Properties predicted by machine learning for possibly hypothetical materials.

With ML-DD-r2SCANH with spin-orbit coupling, we obtain for MoHfO$_5$ in #5 a predicted bandgap energy of 4.45 eV.